Estimated by a model fitted to DFT

| Formula | Symmetry | System | Theory | Result |
|---|---|---|---|---|
| hexagonal boron nitride | - | F substitutional on N adjacent to a Zr substitutional on B | ML-estimated hybrid DFT (HSE06) | complex binding energy (F(N)^{1-} + Zr(B)^{1-} ⇌ (F(N)-Zr(B))^{2-}, > 0 is attractive) 3.46 eV |
| 4H-silicon carbide | - | Cl substitutional on C adjacent to a Ti substitutional on Si | ML-predicted hybrid DFT (HSE06) | complex binding energy (EF at the VBM, > 0 is attractive) 0.95 eV |
| wurtzite BeO | P63mc | F on O's site next to N on O's site | ML-predicted hybrid DFT (HSE06) | complex binding energy (F(O)^{1+} + N(O)^{1-} ⇌ (F(O)-N(O))^{0}, > 0 is attractive) 0.99 eV |
| ZB gallium arsenide | - | Hf substitutional on Ga adjacent to an interstitial Co atom | ML-estimated hybrid DFT (HSE06) | complex binding energy (neutral pair from neutral constituents, > 0 is attractive) 0 eV |